ML-DFT (r2SCAN) predicts that tetragonal Au5LiSi (space group P4/mmm, No. 123) (remark: without LO-TO splitting) has a highest Γ-point phonon frequency of 360 cm⁻¹.
an ML model of the study of adsorption in HSE06 (starting from r2SCAN's structures) predicts that a (110)-oriented surface of cubic GaSc (space group Pm-3m, No. 221) has a HSE06 adsorption energy of F of -2.44 eV.
ML-DFT (r2SCAN) gives triclinic CaMn2NbO6 (space group P-1, No. 2) an effective mass of holes of 4.6 m0.
ML-r2SCAN with HSE06 band edges gives In at the Mn position (In_Mn) in tetragonal BaMnS5Y2 (space group I4/mcm, No. 140) (remark: further charges may be stable) a donor level (+/0) above Ev of 1.90 eV.
ML-DFT (r2SCAN) gives orthorhombic CsLiO3Th (space group Cmcm, No. 63) a predicted energy gap of 4.26 eV.
ML-r2SCAN+rVV10 predicts that Hg2GaSn (space group I-42d) has a predicted energy gap of 0.00 eV.
ML-DFT (r2SCAN) gives Zr3Au on GaAs(001) a specific interface energy γi of -0.54 J/m^2.
ML-DFT (r2SCAN) predicts that a (001)-oriented surface of tetragonal Li3NbS8Zn4 (space group P-4, No. 81) has an E_surf of 0.49 J/m^2.